LiTa12O12 (space group P4/mmm); ML-r2SCAN meta-GGA; Fermi-level density of states 0.234 per eV per atom
Y3AgGa3Ge2 (space group P-62m); ML-r2SCAN meta-GGA; Fermi-level density of states 0.386 per eV per atom
AuTeSe (space group P2/c); ML-r2SCAN+rVV10; Fermi-level density of states 0.161 per eV per atom
La4Sn5Si2 (space group P2/m); ML-r2SCAN meta-GGA; Fermi-level density of states 0.380 per eV per atom
HfFe3Ni3Ge4 (space group Pm); ML-r2SCAN meta-GGA; Fermi-level density of states 0.439 per eV per atom
VAu6Sb (space group Fmmm); ML-r2SCAN meta-GGA; Fermi-level density of states 0.345 per eV per atom
In3RhSn (space group C2); ML-r2SCAN meta-GGA; Fermi-level density of states 0.422 per eV per atom
Sr2Rh4InSi3 (space group P-4m2); ML-r2SCAN meta-GGA; Fermi-level density of states 0.442 per eV per atom
Cs3CuCl7 (space group P4/mbm); ML-r2SCAN meta-GGA; Fermi-level density of states 0.560 per eV per atom
La3ScAu2 (space group Ibam); ML-r2SCAN meta-GGA; Fermi-level density of states 0.94 per eV per atom
CaLaCo2 (space group Amm2); ML-r2SCAN meta-GGA; Fermi-level density of states 0.435 per eV per atom
LaZn2PdPt5 (space group I4/mcm); ML-r2SCAN meta-GGA; Fermi-level density of states 0.419 per eV per atom
ZrScNb6InIrRu6 (space group P4mm); ML-r2SCAN meta-GGA; Fermi-level density of states 0.529 per eV per atom
YPd8Sc2 (space group C2/m); ML-r2SCAN meta-GGA; Fermi-level density of states 0.376 per eV per atom
Ca2ScPt7Ge3 (space group I-4m2); ML-r2SCAN meta-GGA; Fermi-level density of states 0.290 per eV per atom
Ir8Ge2P (space group Fdd2); ML-r2SCAN meta-GGA; Fermi-level density of states 0.621 per eV per atom
FeCuNb2 (space group I-4m2); ML-r2SCAN meta-GGA; Fermi-level density of states 0.77 per eV per atom
Ra3AuGa (space group Fmmm); ML-r2SCAN meta-GGA; Fermi-level density of states 0.75 per eV per atom
La4GeSiC (space group Cmcm); ML-r2SCAN meta-GGA; Fermi-level density of states 0.132 per eV per atom
Y2Pt3CuSn4 (space group P-4m2); ML-r2SCAN meta-GGA; Fermi-level density of states 0.399 per eV per atom
Ir4CuGa11 (space group P2/m); ML-r2SCAN meta-GGA; Fermi-level density of states 0.243 per eV per atom
Ti2As3Rh2 (space group C2/m); ML-r2SCAN meta-GGA; Fermi-level density of states 0.579 per eV per atom
RuIr6Si3P (space group P-6m2); ML-r2SCAN meta-GGA; Fermi-level density of states 0.418 per eV per atom
Ti12Al4Cr3Rh3 (space group Cmmm); ML-r2SCAN meta-GGA; Fermi-level density of states 0.540 per eV per atom
La2Th6Si16Ge3PdPt12 (space group P-4m2); ML-r2SCAN meta-GGA; Fermi-level density of states 0.267 per eV per atom
Ba6V2S (space group R-3); ML-r2SCAN meta-GGA; Fermi-level density of states 0.74 per eV per atom
Li2BrIn (space group Fm-3m); ML-r2SCAN meta-GGA; Fermi-level density of states 0.231 per eV per atom
La3Ni8Sn (space group R3m); ML-r2SCAN meta-GGA; Fermi-level density of states 0.688 per eV per atom
Co5CuSi2 (space group Pbam); ML-r2SCAN meta-GGA; Fermi-level density of states 0.452 per eV per atom
LaYInGa (space group F-43m); ML-r2SCAN meta-GGA; Fermi-level density of states 0.441 per eV per atom
SiAuCo11 (space group C2/m); ML-r2SCAN meta-GGA; Fermi-level density of states 0.710 per eV per atom
Mg2Cu (space group P-62m); ML-r2SCAN meta-GGA; Fermi-level density of states 0.318 per eV per atom